This document contains no calculations or measurements, only machine-learned estimates of what each named method would give. Some random noise has been added.

Density functional theory with ML-predicted HSE06 puts the binding energy for Au substituting for Si directly beside F on the C sublattice in 4H-SiC (remark: all defects neutral) at 4.73 eV.
For the Ta2Si (CuAl2 type)/Si(001) heterointerface hosting Sb on a host lattice site (remark: an idealized interface), ML-predicted r2SCAN gives the segregation energy per dopant atom as -0.5 eV.
ML-predicted HSE06 predicts the total binding energy (neutral cluster relative to all its separate neutral parts, positive if bound) for a vacancy whose nearest neighbours include two S and two Mg in Si (Fd-3m) to be about 7.78 eV.
The relaxed adhesion energy (work per area to split the interface, minimized over which surface keeps the impurity) obtained with ML-predicted r2SCAN for the Au(001)/HfGeO4(001) (scheelite structure) boundary decorated with 5.1e14 atoms/cm² of S (remark: not checked against measurements) is 0.03 J/m2.
